Machine-learning estimates, not calculations

HfSiO4 [I41/amd], Hf vacancy beside substitutional Ge on the Hf sublattice; estimated HSE06 (remark: shallow levels aren't counted); -4/-6 charge-state transition energy above the VBM: 5.97 eV
wurtzite GaN, Co(i) [+3]; surrogate HSE06; activation energy for migration: 2.08 eV
β-Ga2O3, Se_O substitutional defect and N at an interstitial site side by side; ML-predicted HSE06 (remark: shallow levels aren't counted); ε(+4/+3) above the valence band maximum: 0.64 eV
ceria (CeO2) [Fm-3m], Te replacing an O atom paired with interstitial H; estimated HSE06 (remark: shallow levels aren't counted); +5/+3 transition level relative to the CBM (downward): 2.66 eV
C [Fd-3m], Te_C substitutional defect as a nearest neighbour of a single Nb atom replacing C; ML-estimated HSE06 (remark: shallow levels aren't counted); CBM-referenced depth of ε(+2/+1): 3.84 eV
β-Si3N4, N on Si's site next to Sr on Si's site; ML-estimated HSE06 (remark: shallow levels aren't counted); (+2/+1) level measured from the valence band maximum: 0.27 eV
monoclinic ZrO2 [P21/c], N_O substitution next to a Na_Zr substitution; surrogate HSE06; binding energy (attraction positive) for N_O(+4) + Na_Zr(-1) → N_O–Na_Zr(+3): 2.78 eV
rock-salt MgO, C_Mg-Re_Mg pair; ML-HSE06; pair binding energy at total charge 0: 2.04 eV
α-Al2O3, complex of molybdenum substituting for aluminum and silicon replacing an aluminum atom; ML-predicted HSE06; binding energy with pair and constituents neutral: 2.06 eV
zinc-blende ZnS, complex of the Zn monovacancy and P at a site normally held by Zn at nearest-neighbour separation; estimated HSE06; pair binding energy at total charge +1: 0.53 eV
wurtzite AlN [P63mc], interstitial Na beside a P_Al substitution; surrogate HSE06; binding energy (positive if they attract) (P_Al(-2) + Na_i(+1) + e⁻ → P_Al–Na_i(-2)): 2.25 eV
tetragonal SrTiO3 [I4/mcm], Ca on the Sr sublattice as a nearest neighbour of substitutional Cd on the Ti site; ML-HSE06; binding energy at E_F = mid-gap: -0.08 eV